Estimated by a model fitted to DFT

ML-HSE06 predicts that the Sr_Hf substitutional defect directly beside B occupying one Hf site in polar orthorhombic HfO2 has a binding energy (positive if they attract) (B_Hf(-3) + Sr_Hf(-2) → B_Hf–Sr_Hf(-5)) of -0.34 eV.

ML-predicted r2SCAN gives Ti migration by the interstitial mechanism in SiC (F-43m) (3C, charge +1) an activation energy for migration of 2.17 eV.